Provenance: each value below was estimated by a machine-learned model emulating the named method, and none was calculated or measured. Some random noise has been added.

Using ML-r2SCAN, we find that the dopant segregation energy (positive if the dopant prefers the semiconductor interior to every interface site) for an interface between Hf and Si(110) containing a substitutional Te atom (remark: an idealized interface) is -3.0 eV.
Applied to the first-neighbour pair formed by a vacancy on the Y sublattice and Mo occupying one Y site in bixbyite Y2O3, ML-HSE06 gives the binding energy (energy released when two neutral defects form a neutral pair) as 3.77 eV.
The segregation energy (negative when the best interface site is more stable than a site inside the semiconductor) for the Zr3Ga2/Si(001) heterointerface hosting Ta at an interstitial site (remark: an idealized interface), according to ML-r2SCAN, is -1.47 eV.
For a system consisting of a pair of adjacent defects in SiGe, ordered as zinc blende (the real alloy is random) comprising W substituting for Ge and the Ag-on-Ge substitution, the ML-HSE06 defect binding energy (pair and separate parts all uncharged, positive means bound) is 0.5 eV.
The ML-HSE06 number for the defect binding energy (pair and separate parts all uncharged, positive means bound) of a complex of As occupying one Si site and the Nb_Si substitutional defect at nearest-neighbour separation in Si (Fd-3m) is 1.1 eV.
Modelling Te occupying one Ge site at an interface site in the Sr/Ge(111) stack (remark: an idealized interface) with ML-r2SCAN, one finds that the best-site segregation energy is -1.6 eV.
[ML-r2SCAN+rVV10] The interfacial work of separation (both surfaces relaxed, impurity retained by the one that binds it more strongly) for the Sb(0001)/Al2O3(100) (β-gallia structure) stack with 1.17 ML of O between the layers (remark: this method failed a lab check: a work of adhesion's change between two substrates) is 0.5 J/m2.
Next is Sb at a site normally held by Si at the interface that Si(001) forms with PdGe (remark: an idealized interface), where ML-r2SCAN puts the segregation energy per atom (most stable interface position minus a position inside the semiconductor) at about -0.6 eV.
Question: For an interface holding 9.7 atoms of B per square nanometre between Nb(110) and TiAl-ended antiperovskite-type Ti3AlN(111) (remark: this method has passed no lab check, and failed one on pairs that react), what is the work of adhesion (energy per area to part the interface into relaxed surfaces, leaving the impurity where the energy is lower) in ML-r2SCAN+rVV10? Answer: 5.1 J/m².
The value we adopt for the ML-HSE06 neutral complex binding energy of an empty Hf lattice site in the first coordination shell of Nb occupying one Hf site in hafnon, HfSiO4 is 5.1 eV.
This section concerns Br at a site normally held by Ge directly beside an interstitial N atom in SiGe, ordered as zinc blende (the real alloy is random), whose pair binding energy (neutral charge states, negative if unbound) in ML-HSE06 is about 2.9 eV.
The ML-HSE06 functional places the incremental interstitial binding energy for one O atom in an interstitial position held at the S3V complex in Si (remark: all defects neutral) at about 1.2 eV.
With exchange and correlation described by ML-HSE06, the pairwise binding energy for Na at a site normally held by Ge and B at a site normally held by Ge side by side in SiGe, ordered as zinc blende (the real alloy is random) (remark: all defects neutral) is 0.5 eV.
Within ML-HSE06, the binding energy (drop in energy from two distant neutral defects to one neutral pair) for a pair of adjacent defects in GaAs comprising Al at a site normally held by Ga and the Se-on-As substitution comes to about 0.61 eV.
Entry for zinc-blende ZnTe with the Ti interstitial sitting right next to Nb at a site normally held by Zn: ML-HSE06 complex binding energy (sum of the two neutral formation energies minus that of the neutral pair) = about 1.64 eV.
In ML-HSE06, the pair binding energy associated with a single Mo interstitial paired with interstitial Zn at nearest-neighbour distance in bulk 2H-WS2 (remark: all defects neutral) is 2.3 eV.
